Estimated by a model fitted to DFT

HfZrO4 (Pc), nearest-neighbor pair of silicon at a zirconium site and fluorine replacing an oxygen atom, an ordered alloy by ML-estimated HSE06 → binding energy (positive if they attract) (F_O(+1) + Si_Zr(0) → F_O–Si_Zr(+1)) 0.52 eV
α-quartz SiO2 (P3221), complex of an extra, interstitial H atom and a K atom at an interstitial site by ML-HSE06 → binding energy (attraction positive) for H_i(-1) + K_i(-1) → H_i–K_i(-2) -0.38 eV
fluorite CaF2, N_F-Te_F pair by ML-HSE06 → defect-pair binding energy for N_F(-2) + Te_F(-1) → N_F–Te_F(-3) -0.37 eV
4H-SiC, extra, interstitial H atom next to a K interstitial by estimated HSE06 → complex binding energy, H_i(-1) + K_i(+1) → H_i–K_i(0) 0.89 eV
bulk hexagonal BN, Na at an interstitial site directly beside Cu at an interstitial site by ML-predicted HSE06 → neutral-state association energy 2.82 eV
zinc-blende GaP, 1NN complex of Al on the Ga sublattice with the Mn interstitial by ML-HSE06 → Fermi-level-dependent binding energy at mid-gap 0.16 eV
sapphire (Al2O3), substitutional lithium on the aluminum sublattice next to a manganese atom occupying an aluminum site by ML-predicted HSE06 → binding energy (Fermi level at the valence band's top) -0.29 eV
monoclinic ZrO2, F on O's site next to interstitial O by estimated HSE06 → binding energy of the +2 complex -0.15 eV
InGaZnO4 (P2/m), Cd at a site normally held by Zn with an extra Be atom between lattice sites as its nearest neighbour, an ordered alloy by ML-estimated HSE06 → binding energy of the +2 complex 0.11 eV
2H-WSe2, nearest-neighbour pair of substitutional Mo on the W site and an extra Mn atom between lattice sites by ML-predicted HSE06 → complex binding energy for total charge +3 -0.03 eV
wurtzite GaN, K substituting for Ga beside Al at a Ga site by ML-HSE06 → binding energy (positive if they attract) (Al_Ga(0) + K_Ga(-2) → Al_Ga–K_Ga(-2)) 0.13 eV
rutile SnO2 (P42/mnm), Re on the Sn sublattice paired with Re substituting for Sn at nearest-neighbour distance by ML-predicted HSE06 → binding energy (positive if they attract) (Re_Sn(+1) + Re_Sn(+2) → Re_Sn–Re_Sn(+3)) -0.28 eV
zinc-blende GaAs (F-43m), single O atom replacing As directly beside La on the Ga sublattice by estimated HSE06 → binding energy (attraction positive) for La_Ga(0) + O_As(+1) → La_Ga–O_As(+1) 1.07 eV
β-Si3N4, N vacancy beside substitutional Sb on the Si sublattice by ML-HSE06 → complex binding energy with E_F at the valence band's top -0.06 eV
zinc-blende InP, complex of a K_In substitution and an extra, interstitial H atom by estimated HSE06 → association energy for K_In(-1) + H_i(+1) → K_In–H_i(0) 1.11 eV
sinoite (Si2N2O), La on Si's site next to P on N's site by surrogate HSE06 → energy released by the reaction La_Si(+1) + P_N(+1) → La_Si–P_N(+2) 2.19 eV
rock-salt MgO, Ti substituting for Mg directly beside Zr substituting for Mg by surrogate HSE06 → binding energy of the pair in charge state -1 0.56 eV
beta-Ga2O3, 1NN complex of a single Sr atom replacing Ga with the Cu_Ga substitutional defect by ML-predicted HSE06 → binding energy (positive if they attract) (Fermi level at the conduction band's bottom) -0.54 eV
diamond cubic Si (Fd-3m), F substituting for Si next to Sb replacing a Si atom by estimated HSE06 → binding energy of the neutral pair 1.78 eV
polar orthorhombic HfO2, substitutional N on the O site and a single Hf interstitial on neighbouring sites by ML-estimated HSE06 → stabilization energy of the pair in N_O(-1) + Hf_i(-2) → N_O–Hf_i(-3) 0.1 eV
argutite (GeO2), Mn_Ge-V_Ge pair by surrogate HSE06 → Fermi-level-dependent binding energy at mid-gap 1.67 eV
cubic ZnSe, Mg on the Zn sublattice immediately neighbouring Li at a site normally held by Zn by ML-predicted HSE06 → neutral-state association energy 0.04 eV
HfSiO4 (I41/amd), Al_Si-Zr_Si complex by ML-HSE06 → binding energy (positive if they attract) (between neutral defects) 0.15 eV
2H-MoS2, nearest-neighbour pair of one As atom in place of a host S atom and Ga substituting for S by ML-estimated HSE06 → binding energy evaluated at the conduction band's bottom -0.14 eV
anatase TiO2 (I41/amd), one In atom in place of a host Ti atom adjacent to one Be atom in place of a host Ti atom by ML-estimated HSE06 → neutral-state association energy 0.85 eV
hexagonal La2O3, C on La's site next to interstitial Cu by ML-HSE06 → neutral complex dissociation energy 3.12 eV
zinc-blende BAs, O on As's site next to a vacancy of B by surrogate HSE06 → binding energy (positive if they attract) (between neutral defects) 2.2 eV
rhombohedral LaAlO3 (R-3c), nearest-neighbour pair of one P atom in place of a host O atom and Hf on the Al sublattice by ML-predicted HSE06 → binding energy (positive if they attract) (Hf_Al(+1) + P_O(+3) → Hf_Al–P_O(+4)) -0.31 eV
zinc-blende GaSb, Li_i defect immediately neighbouring a single Zr atom replacing Ga by ML-estimated HSE06 → binding energy (positive if they attract) (between neutral defects) 0.1 eV
zinc-blende CdTe (F-43m), Ag on the Cd site next to Si replacing a Cd atom by ML-predicted HSE06 → binding energy (attraction positive) for Ag_Cd(-1) + Si_Cd(+2) → Ag_Cd–Si_Cd(+1) 0.64 eV
bixbyite In2O3, complex of a single K interstitial and Al occupying one In site at nearest-neighbour separation by ML-predicted HSE06 → charge-conserving binding energy for Al_In(0) + K_i(+1) → Al_In–K_i(+1) 0.27 eV
wurtzite AlN (P63mc), 1NN complex of Ni at an interstitial site with Li substituting for Al by ML-predicted HSE06 → neutral binding energy 4.38 eV